P-4m2 Si3Ge(112) [diamond structure (110)] on P-4m2 HgCdTe2(112) [zincblende (110)] was studied in ML-r2SCAN+rVV10 with HSE06 band edges, where its valence band offset E_v(Si₃Ge) − E_v(HgCdTe₂) equals 0.40 eV. bilayer Sr2CuO2Cl2 was studied in ML-r2SCAN+rVV10 (remark: this method failed a lab check), where its separation energy per unit area equals 0.332 J m⁻². a β-Al₀.₇₅In₀.₅Ga₀.₇₅O₃/β-Ga₂O₃ heterostructure, strained to β-Al₀.₂₅Ga₁.₇₅O₃ (2̄01) was studied in an ML model of a dielectric-dependent hybrid with spin–orbit coupling (remark: this method failed a lab check), where its valence band offset E_v(β-Al₀.₇₅In₀.₅Ga₀.₇₅O₃) − E_v(β-Ga₂O₃) equals 0.32 eV. Ca₃Ir/a-HfO₂ was studied in ML-r2SCAN (remark: a learned potential made the glass; this method failed a lab check), where its WF_eff equals 3.27 eV.